Properties predicted by machine learning for possibly hypothetical materials:

formula	theory	remark	effective work function of the metal on the dielectric [eV]
crystalline V3TiN4/Al2O3 gate stack	ML-r²SCAN	a learned potential made the glass; this method failed a lab check	3.8
crystalline W3ZrN4/HfO2 gate stack	ML-r²SCAN	a learned potential made the glass; this method failed a lab check	4.4
crystalline Hf3AlC4 on amorphous Al2O3	ML-r²SCAN	a learned potential made the glass; this method failed a lab check	3.7
AlCu/Al2O3 gate stack	ML-r²SCAN	a learned potential made the glass; this method failed a lab check	3.9
N3W on amorphous ZrO2	ML-r²SCAN	a learned potential made the glass; this method failed a lab check	4.2
crystalline Ti3Mo/ZrO2 gate stack, with 2 interfacial O atoms per nm²	ML-r²SCAN	a learned potential made the glass; this method failed a lab check	3.6
AgZn/ZrO2 gate stack	ML-r²SCAN	a learned potential made the glass; this method failed a lab check	3.9
crystalline Mo3Ni/HfO2 gate stack	ML-r²SCAN	a learned potential made the glass; this method failed a lab check	4.1
crystalline Au3ScN4/HfSiO4 gate stack, with 4.5 interfacial O atoms per nm²	ML-r²SCAN	a learned potential made the glass; this method failed a lab check	5.1
MgIr/SiO2 gate stack	ML-r²SCAN	a learned potential made the glass; this method failed a lab check	3.4
Mg3Be/Al2O3 gate stack	ML-r²SCAN	a learned potential made the glass; this method failed a lab check	3.4
ZnSi/HfO2 gate stack	ML-r²SCAN	a learned potential made the glass; this method failed a lab check	3.8
largely disordered Sc3Pt/ZrO2 gate stack, with 2 interfacial O atoms per nm²	ML-r²SCAN	a learned potential made the glass; this method failed a lab check	3.5
crystalline HfRe/Al2O3 gate stack, with 2 interfacial O atoms per nm²	ML-r²SCAN	a learned potential made the glass; this method failed a lab check	3.8
TlTi/HfO2 gate stack	ML-r²SCAN	a learned potential made the glass; this method failed a lab check	3.7
crystalline Ta3ScNb4/Al2O3 gate stack, with 7 interfacial O atoms per nm²	ML-r²SCAN	a learned potential made the glass; this method failed a lab check	3.8
crystalline Lu3Re/ZrO2 gate stack	ML-r²SCAN	a learned potential made the glass; this method failed a lab check	3.5
crystalline TcN/ZrO2 gate stack, with 7 interfacial O atoms per nm²	ML-r²SCAN	a learned potential made the glass; this method failed a lab check	5.4
largely disordered Ga/Al2O3 gate stack, with 4.5 interfacial O atoms per nm²	ML-r²SCAN	a learned potential made the glass; this method failed a lab check	4.6
crystalline Ni3TaN4/HfO2 gate stack, with 7 interfacial O atoms per nm²	ML-r²SCAN	a learned potential made the glass; this method failed a lab check	5.1
crystalline CoTi/ZrO2 gate stack	ML-r²SCAN	a learned potential made the glass; this method failed a lab check	3.7
crystalline Ti3YC4 on amorphous Al2O3 with 4.5 O/nm² between them	ML-r²SCAN	a learned potential made the glass; this method failed a lab check	3.6
CrIr/SiO2 gate stack	ML-r²SCAN	a learned potential made the glass; this method failed a lab check	4.5
largely disordered AlCa/SiO2 gate stack	ML-r²SCAN	a learned potential made the glass; this method failed a lab check	2.9
Ru3Tl/HfO2 gate stack	ML-r²SCAN	a learned potential made the glass; this method failed a lab check	4.2
Hf3Be/Al2O3 gate stack, with 7 interfacial O atoms per nm²	ML-r²SCAN	a learned potential made the glass; this method failed a lab check	3.5
Pb3Nb on amorphous Al2O3 with 2 O/nm² between them	ML-r²SCAN	a learned potential made the glass; this method failed a lab check	4.4
TaW on amorphous Al2O3	ML-r²SCAN	a learned potential made the glass; this method failed a lab check	3.9
crystalline TaAlHf2/Al2O3 gate stack	ML-r²SCAN	a learned potential made the glass; this method failed a lab check	3.7
Rh3Fe/ZrO2 gate stack	ML-r²SCAN	a learned potential made the glass; this method failed a lab check	4.7
Sr3Nb on amorphous ZrO2	ML-r²SCAN	a learned potential made the glass; this method failed a lab check	3.5
crystalline Ag3Re/HfO2 gate stack	ML-r²SCAN	a learned potential made the glass; this method failed a lab check	4.2